The following values are all machine-learning estimates of the named functional's results, rather than calculations or measurements. Some random noise has been added.

For Au on Ga's site next to C on N's site in wurtzite GaN (P63mc), we find the estimated HSE complex binding energy for neutral pair from neutral constituents (positive if bound) to be 1.5 eV.
Modelling the C_Ga–Nb_Ga complex in zinc blende GaAs (F-43m, No. 216) with estimated HSE, one finds that the E_b (neutral pair from neutral constituents, positive means attraction) is 0.9 eV.
For the pairing energy (positive if bound) for neutral defects for Bi on O's site next to P on N's site in Si2N2O (Cmc21), the estimated HSE value is -0.2 eV.
The value we adopt for the estimated HSE E$_b$ (> 0 is attractive) for neutral pair from neutral constituents of the Ti$_\text{i}$-Mo$_\text{i}$ associate in AlN is 2.8 eV.
Estimated HSE binding energy (positive if they attract) (between neutral defects) for Te on F's site next to interstitial F in CaF2 (Fm-3m): 1.62 eV.
Checked the estimated HSE E_bind (neutral defects, energy released on pairing) for Ag substituting for N complexed with Sc at an interstitial site in sinoite (disilicon dinitride oxide) and got 2.1 eV.
Density functional theory with estimated HSE puts the E_b (positive = bound) for neutral pair from neutral constituents for the vacancy-F pair (v_{Ga}–F_{i}) in zincblende gallium arsenide (No. 216) at 1.7 eV.
This section concerns P on N's site next to interstitial Na in BN (F-43m), whose pairing energy (energy released on pairing) for neutral pair from neutral constituents in estimated HSE is about 0.5 eV.
Next is a Ru–vacancy defect pair (RuLa–VO) in A-La2O3, where estimated HSE puts the pair binding energy (positive means attraction) for neutral defects at 0.99 eV.
Going by estimated HSE, the pairing energy (isolated defects minus complex) for neutral pair from neutral constituents for the titanium self-interstitial complexed with a cobalt atom occupying a titanium lattice site in rutile (TiO<sub>2</sub>) should be 3.4 eV.
Our estimated HSE estimate of the pair binding energy (energy cost of separating the pair) for neutral defects for In on Si's site next to N on C's site in 4H-SiC (P63mc) is 3.75 eV.
The estimated HSE prediction for the binding energy of the complex (neutral defects, energy cost of separating the pair) of a N–Bi defect pair (NO–BiO) in anatase TiO<sub>2</sub> is about 1.90 eV.
The association energy (energy released on pairing) for neutral defects obtained with estimated HSE for interstitial B next to interstitial Pt in alpha-SnO (P4/nmm) is about 1.89 eV.
